monoclinic Ba₃Pd₂Sb₄ (#12), one barium and one palladium atom with their lattice sites swapped, charge: 0 by ML-r²SCAN → formation energy of a close antisite pair 3.08 eV
monoclinic Ba₆Ti₃Au (#11), one titanium and one gold atom with their lattice sites swapped, charge: 0 by ML-r²SCAN → formation energy of a close antisite pair 0.89 eV
hexagonal KSc₁₂Te₁₅ (#189), one potassium and one tellurium atom with their lattice sites swapped, charge: 0 by ML-r2SCAN+rVV10 → formation energy of a close antisite pair 3.35 eV
tetragonal SrAu₂Sn₂ (#129), one gold and one tin atom with their lattice sites swapped, charge: 0 by ML-r²SCAN → formation energy of a close antisite pair 0.65 eV
V5W4Cr (P-1), V and W on each other's sites, charge: 0 by ML-r²SCAN → formation energy of a close antisite pair -0.18 eV
monoclinic RaPt₂Ga₂ (#14), one gallium and one platinum atom with their lattice sites swapped, charge: 0 by ML-r²SCAN → formation energy of a close antisite pair 1.79 eV
Sn2WO4 (P21/c), O and W on each other's sites, charge: 0 by ML-r²SCAN → formation energy of a close antisite pair 6.64 eV
monoclinic CrSbTe₄ (#12), one antimony and one tellurium atom with their lattice sites swapped, charge: 0 by ML-r2SCAN+rVV10 → formation energy of a close antisite pair 0.51 eV
LaMo2Al20 (Fd-3m), Al and Mo on each other's sites, charge: 0 by ML-r²SCAN → formation energy of a close antisite pair 1.83 eV
BaSrSF2 (Amm2), Sr and S on each other's sites, charge: 0 by ML-r²SCAN → formation energy of a close antisite pair 8.49 eV
orthorhombic ScLaO₃ (#62), one scandium and one lanthanum atom with their lattice sites swapped, charge: 0 by ML-r²SCAN → formation energy of a close antisite pair 3.31 eV
monoclinic ordered Co₃Si₀.₇₅Ge₁.₂₅ (#9), one cobalt and one germanium atom with their lattice sites swapped, charge: 0 by ML-r²SCAN → formation energy of a close antisite pair 1.25 eV
hexagonal La₆HgSb₂ (#189), one antimony and one mercury atom with their lattice sites swapped, charge: 0 by ML-r2SCAN+rVV10 → formation energy of a close antisite pair 0.45 eV
tetragonal RhAl₃ (#136), one aluminum and one rhodium atom with their lattice sites swapped, charge: 0 by ML-r²SCAN → formation energy of a close antisite pair 2.02 eV
monoclinic Sc₂ZrTaN₅ (#12), one tantalum and one scandium atom with their lattice sites swapped, charge: 0 by ML-r²SCAN → formation energy of a close antisite pair 0.01 eV
monoclinic C₄F₈Br₂O₃ (#14), one bromine and one oxygen atom with their lattice sites swapped, charge: 0 by ML-r2SCAN+rVV10 → formation energy of a close antisite pair 2.42 eV
monoclinic KH₂PO₃S (#8), one phosphorus and one sulfur atom with their lattice sites swapped, charge: 0 by ML-r²SCAN → formation energy of a close antisite pair 6.83 eV
monoclinic Er₄Zr₅Bi₂Sb₃ (#12), one antimony and one erbium atom with their lattice sites swapped, charge: 0 by ML-r²SCAN → formation energy of a close antisite pair 2.85 eV
tetragonal NiSi₃ (#115), one nickel and one silicon atom with their lattice sites swapped, charge: 0 by ML-r²SCAN → formation energy of a close antisite pair 1.86 eV
triclinic ordered MgSe₀.₆S₀.₄ (#2), one selenium and one sulfur atom with their lattice sites swapped, charge: 0 by ML-r²SCAN → formation energy of a close antisite pair -0.04 eV
tetragonal ZrNi₄B₄ (#137), one boron and one nickel atom with their lattice sites swapped, charge: 0 by ML-r²SCAN → formation energy of a close antisite pair 2.03 eV
trigonal BeInIrO₆ (#163), one beryllium and one indium atom with their lattice sites swapped, charge: 0 by ML-r²SCAN → formation energy of a close antisite pair 1.62 eV
hexagonal Ca₆VN₅ (#193), one calcium and one vanadium atom with their lattice sites swapped, charge: 0 by ML-r²SCAN → formation energy of a close antisite pair 3.83 eV
tetragonal CaAg₂GeS₄ (#121), one germanium and one sulfur atom with their lattice sites swapped, charge: 0 by ML-r2SCAN+rVV10 → formation energy of a close antisite pair 3.32 eV
tetragonal Fe₃S (#82), one iron and one sulfur atom with their lattice sites swapped, charge: 0 by ML-r²SCAN → formation energy of a close antisite pair 2.24 eV
hexagonal Hf₅Al₄ (#193), one aluminum and one hafnium atom with their lattice sites swapped, charge: 0 by ML-r²SCAN → formation energy of a close antisite pair 1.47 eV
Sc3PbN (Pm-3m), Pb and N on each other's sites, charge: 0 by ML-r²SCAN → formation energy of a close antisite pair 7.07 eV
monoclinic ordered Mg₀.₄Zn₀.₆Te₀.₂S₀.₈ (#4), one magnesium and one tellurium atom with their lattice sites swapped, charge: 0 by ML-r2SCAN+rVV10 → formation energy of a close antisite pair 5.44 eV
cubic yttrium phosphide (#225), one phosphorus and one yttrium atom with their lattice sites swapped, charge: 0 by ML-r2SCAN+rVV10 → formation energy of a close antisite pair 10.44 eV
BaPb(PO4)2 (C2/m), Ba and Pb on each other's sites, charge: 0 by ML-r²SCAN → formation energy of a close antisite pair 4.09 eV
trigonal Hf₂Fe₅B₄ (#164), one boron and one hafnium atom with their lattice sites swapped, charge: 0 by ML-r²SCAN → formation energy of a close antisite pair 5.39 eV
Sc6Ga5 (C2/m), Sc and Ga on each other's sites, charge: 0 by ML-r²SCAN → formation energy of a close antisite pair 1.83 eV